Machine-learning estimates, not calculations

Within ML-estimated r2SCAN+rVV10, a bcc Na(111)/tetragonal TaO2(100) junction is found to have a separation work of 1.1 J m-2.
Within ML-estimated r2SCAN+rVV10, an orthorhombic Ag2O3(010)/tetragonal AgTcO4(001) junction is found to have a separation work of 1 J m-2.